Estimated by a model fitted to DFT

Formula	Method	Remark	Work of separation [J m⁻²]
rock-salt HoS(100) on a TaN(10-11) [P-62m] substrate	surrogate r2SCAN+rVV10	-	1.94
fcc Al(110) on a hexagonal CaP(10-10) substrate	surrogate r2SCAN+rVV10	this method failed a lab check: work of separation	1.67
Be(0001)–ZrO2(110) (polar orthorhombic hafnia type) interface	surrogate r2SCAN+rVV10	this method failed a lab check: a work of adhesion's change between two substrates	1.58
C40 NbGe2(10-10) on a tetragonal RbAlF4(001) substrate	surrogate r2SCAN+rVV10	this method failed a lab check: work of separation	0.19
monoclinic CuAl(10-1) on a Ruddlesden-Popper Ca3Ti2O7(100) substrate	surrogate r2SCAN+rVV10	this method failed a lab check: work of separation	1.48
bcc Ta(110) on an orthorhombic Cr3C2(001) substrate	surrogate r2SCAN+rVV10	-	5.78
hexagonal La(0001) on a rhombohedral RbHoSe2(0001) substrate	surrogate r2SCAN+rVV10	this method failed a lab check: work of separation	0.66
tetragonal Hf3Te2(001) on a cubic HfC(100) substrate	surrogate r2SCAN+rVV10	-	0.57
body-centered tetragonal In(110) on a tetragonal Nb4N5(100) substrate	surrogate r2SCAN+rVV10	-	1.35
trigonal Co2AlSi2(11-20) on a hexagonal NbSe2(0001) substrate	surrogate r2SCAN+rVV10	-	1.2
P6/mmm HfB2(11-20) on Fddd InOF(011)	surrogate r2SCAN+rVV10	this method failed a lab check: work of separation	2.32
Pbcn Mo2C(101) on Pm-3m AuZn(110)	surrogate r2SCAN+rVV10	-	3.01